At the ML-r2SCAN level, Y7Ta7SnPd3O36 [P1] (at 300 K) shows a phonon thermal conductivity of the isotopically pure crystal of 3.8 W/mK.

At the ML-r2SCAN level, RbKReH9 [#62] shows an isotopically pure average lattice thermal conductivity at 300 K (r2SCAN, BTE) of 1.28 W/mK.

At the ML-r2SCAN level, BaZnTi2N4 [#40] shows an isotopically pure average lattice thermal conductivity at 300 K (r2SCAN, BTE) of 6.1 W/mK.

At the ML-r2SCAN+U level, MnFe2GaO6 [#2] (at a temperature of 300 K) shows a phonon thermal conductivity of the isotopically pure crystal of 10.6 W/mK.

According to ML-r2SCAN+U, nickel manganite (NiMn2O4) [#141] (at a temperature of 300 K) has a phonon thermal conductivity of the isotopically pure crystal of 18.4 W/mK.

According to ML-r2SCAN, Sn7Ge2Mo3O24 [C2] (temperature: 300) has an isotopically pure average lattice thermal conductivity at 300 K (r2SCAN, BTE) of 11.0 W/mK.

According to ML-r2SCAN+U, BaCuO2(O2) [#2] (at a temperature of 300 K) has a phonon thermal conductivity of the isotopically pure crystal of 2.86 W/mK.

According to ML-r2SCAN+rVV10, Cd4TeSe3 [#25] (at a temperature of 300 K) has a phonon thermal conductivity of the isotopically pure crystal of 3.7 W/mK.

At the ML-r2SCAN+rVV10 level, Mg2PSe [#14] shows an isotopically pure average lattice thermal conductivity at 300 K (r2SCAN, BTE) of 3.04 W/mK.

According to ML-r2SCAN, CuTcO4 [P3121] (at 300 K) has a phonon thermal conductivity of the isotopically pure crystal of 0.84 W/mK.

At the ML-r2SCAN level, NaMnAs [#129] (at a temperature of 300 K) shows a phonon thermal conductivity of the isotopically pure crystal of 4.5 W/mK.

At the ML-r2SCAN+rVV10 level, CsAlS2 [I4/mcm] (at 300 K) shows a phonon thermal conductivity of the isotopically pure crystal of 4.2 W/mK.